Surrogate-model predictions

ML-r²SCAN+rVV10 run on TiRu(110) (Pm-3m) covered by MoN(10-10) (P63mc) finished: work of separation = 4.42 J/m²
ML-r²SCAN+rVV10 run on Ibam V6Si5(010) on P6/mmm NbAu2(10-10) finished: work of separation = 4.43 J/m²